Estimates from a network trained on simulations (not first-principles results).

With ML-RPBE, we obtain for the (121) surface of AlO(OH) (aluminium oxyhydroxide) (Pca2₁) an adsorption energy of H by RPBE of 0.9 eV.
Calculations on the (131) surface of Sr₃Au₃Al (C2/m) with ML-RPBE yield an adsorption energy of OOH by RPBE of 1.5 eV.
With ML-RPBE, we obtain for the (112) surface of FeTa₂MnC₄ (P4/mmm) an adsorption energy of O by RPBE of -0.1 eV.
With an ML model of the study of adsorption in HSE06+D4 (starting from r2SCAN's structures), we obtain for the (001) surface of Ag3Co4 (I4/mmm) an adsorption energy of OH by HSE06+D4 of 0.8 eV.